Properties predicted by machine learning for known or invented materials (not calculations).

Nb2AuC (P63/mmc) by ML-r2SCAN -> plasma frequency 4.64 eV
FeSb4Te7 (C2/m) by ML-r2SCAN+rVV10 -> plasma frequency 0.92 eV
AlCHfNb (P-3m1) by ML-r2SCAN -> plasma frequency 3.33 eV
As5Zr6 (Cmmm) by ML-r2SCAN -> plasma frequency 2.73 eV
Ni7Sn3Y2 (Cmce) by ML-r2SCAN -> plasma frequency 2.74 eV
Ba3La4Zn (Pmmn) by ML-r2SCAN -> plasma frequency 1.69 eV
Fe2Ga3Ir35P15Sr10 (P-4m2) by ML-r2SCAN -> plasma frequency 2.07 eV
CuMnO16Zn14 (Pmmm) by ML-r2SCAN+U -> plasma frequency 0.83 eV
Ti5Zn2Bi (I4/mcm) by ML-r2SCAN -> plasma frequency 1.89 eV
Li9Ca3Bi8F4 (Cmcm) by ML-r2SCAN+rVV10 -> plasma frequency 4.59 eV
Pt3SiY (Imma) by ML-r2SCAN -> plasma frequency 3.81 eV
CePaN2Te (I4mm) by ML-r2SCAN -> plasma frequency 0.36 eV
ScZrNi2Al4 (Amm2) by ML-r2SCAN -> plasma frequency 3.22 eV
Co6GaLa4Rh2Sn9 (I4/mmm) by ML-r2SCAN -> plasma frequency 2.44 eV
Ba6O18Os3RuYb2 (Cmce) by ML-r2SCAN -> plasma frequency 0.45 eV
Ga3IrTi3 (Cmcm) by ML-r2SCAN -> plasma frequency 2.88 eV